{"formula": "RbLiThTe3", "sg": "Cmcm", "xc": "ML-r²SCAN+rVV10", "estimated energy gap [eV]": 1.96}
{"formula": "F-43m BeSe(110) on Pnnm RuAs2(010), fit 2", "xc": "ML-r²SCAN+rVV10", "remark": "this method failed a lab check", "W_sep [J/m2]": 0.43}
{"formula": "ZnGaCuCSe4", "sg": "I-4", "case": "at 300 K", "xc": "ML-r2SCAN", "isotopically pure κph [W/(m K)]": 5.0}
{"formula": "Sr3P2O8 (0001) on a MgGeO3 (010) substrate", "xc": "ML-r²SCAN+rVV10", "remark": "this method failed a lab check", "W_sep [J/m2]": 0.63}
{"formula": "LaNdMo2C2N2", "sg": "P-3m1", "xc": "ML-r2SCAN", "E_f [eV atom⁻¹]": -0.75}
{"formula": "Tl3Au5Ga", "sg": "Imma", "case": "(101) surface plane", "xc": "ML-r2SCAN", "WF [eV]": 4.10}
{"formula": "Li6InN3", "sg": "C2/m", "xc": "ML-HSE06", "estimated energy gap [eV]": 2.55}
{"formula": "C13Zn9CoNO5", "sg": "C2/c", "xc": "ML-HSE06", "estimated energy gap [eV]": 2.01}
{"formula": "SiGeTe2O2", "sg": "P2/c", "xc": "ML-r²SCAN+rVV10", "shear modulus [GPa]": 13.1}
{"formula": "Sc4HfTiO4(AsO4)4", "sg": "I4_1/a", "xc": "ML-r2SCAN", "E_f [eV atom⁻¹]": -2.69}
{"formula": "CaNb2O6 (010)/cubic CdSe (110) heterointerface", "xc": "ML-r²SCAN+rVV10 with HSE06 band edges", "valence band offset of CaNb2O6 with respect to CdSe [eV]": -2.52}
{"formula": "BaMoO4 (001) on a NaF (100) substrate", "xc": "ML-r²SCAN+rVV10", "remark": "this method failed a lab check", "W_sep [J/m2]": 0.47}
{"formula": "a-SiO2/(Li,Mg)Ox/a-HfO2 (Li:Mg = 50:50 in the interlayer)", "xc": "ML-r2SCAN", "remark": "a learned potential made the glass; this method failed a lab check; the HfO2 is largely crystalline", "ΔVth [V]": -0.658}
{"formula": "Y4ScS5", "sg": "I4/mmm", "xc": "ML-r2SCAN", "mean linear CTE at 300 K [ppm/K]": 12.2}
{"formula": "ZnZrSe2S", "sg": "P-3m1", "xc": "ML-r2SCAN", "electron band mass [m0]": 0.60}
{"formula": "Ti", "sg": "P6/mmm", "case": "dilute Al solute", "xc": "ML-r2SCAN", "solution energy relative to the elemental solute [eV]": -0.91}
{"formula": "BeScAlTiO6", "sg": "P212121", "case": "temperature: 300", "xc": "ML-r2SCAN", "average lattice thermal conductivity κL at 300 K without isotope scattering (Boltzmann transport equation, r2SCAN) [W/(m K)]": 8.5}
{"formula": "CeO2 (111) on a NaRhO2 (0001) substrate", "xc": "ML-r²SCAN+rVV10", "remark": "this method failed a lab check", "W_sep [J/m2]": 0.86}
{"formula": "GeSi2O6", "sg": "C2/c", "case": "As_Ge, in the growth that favours it most", "xc": "ML-r²SCAN with HSE06 band edges", "remark": "further charges may be stable", "midgap formation energy [eV]": 1.14}
{"formula": "Fe3W on amorphous HfO2", "xc": "ML-r2SCAN", "remark": "a learned potential made the glass", "unrelaxed Wad [J/m2]": 2.55}
{"formula": "Rh (111)/LiYF4 (101) (scheelite structure) interface", "xc": "ML-r²SCAN+rVV10", "remark": "this method failed a lab check", "W_sep [J/m2]": 0.54}
{"formula": "CoSiAsP", "sg": "Cc", "case": "P vacancy, in the growth that favours it most", "xc": "ML-r²SCAN with HSE06 band edges", "remark": "further charges may be stable", "midgap formation energy [eV]": 2.43}
{"formula": "melt-quenched amorphous Ga–Ge–Si–Te (43 at.% Ga, 21 at.% Ge, 27 at.% Si and 9 at.% Te)", "xc": "ML-r²SCAN+D3", "remark": "a learned potential made the glass", "formation energy [eV atom⁻¹]": -0.26}
{"formula": "Zr-doped Ta at 900 K", "xc": "ML-r2SCAN", "Gibbs free energy of grain boundary segregation [eV]": -0.51}
{"formula": "BaPtO3", "sg": "Pnma", "xc": "ML-r2SCAN", "E_f [eV atom⁻¹]": -1.70}
{"formula": "KxAg1−xNbO3 (x = 0.5)/BaTiO3 interface (substrate: KTa0.5Nb0.5O3(001))", "xc": "an ML model of a dielectric-dependent hybrid + SOC", "remark": "this method failed a lab check", "valence band offset of K0.5Ag0.5NbO3 with respect to BaTiO3 [eV]": 0.08}
{"formula": "LiTb16P15", "sg": "Im-3m", "case": "(321) surface", "xc": "ML-r2SCAN", "surface energy σ [J/m2]": 1.03}
{"formula": "LiZn2InSe4", "sg": "Pmn2_1", "case": "(100) surface plane", "xc": "ML-r2SCAN", "surface energy σ [J/m2]": 0.40}
{"formula": "melt-quenched amorphous BaLaOx (Ba:La = 71:29)", "xc": "ML-r2SCAN", "remark": "a learned potential made the glass", "static relative permittivity": 19.1}
{"formula": "P21/c Ba3As14(010) on Fd-3m Y2Ti2O7(100)", "xc": "ML-r²SCAN+rVV10 with HSE06 band edges", "valence band offset of Ba3As14 with respect to Y2Ti2O7 [eV]": 2.67}
{"formula": "LuTlGe", "sg": "P-6m2", "xc": "ML-PBEsol", "room-temperature resistivity [μΩ-cm]": 48}
{"formula": "K2MoO4", "sg": "C2/m", "xc": "ML-r2SCAN", "hole effective mass [m0]": 5.5}